Estimated by a model fitted to DFT

ML-estimated r2SCAN run on MgO, O-vacancy-assisted migration of O-site Te, neutral finished: migration barrier = 5.01 eV
estimated HSE06 run on theta-Al₂O₃, complex of Ti at the Al position and the Ni interstitial (remark: shallow levels aren't counted) finished: transition level above valence band (+1/0) = 3.72 eV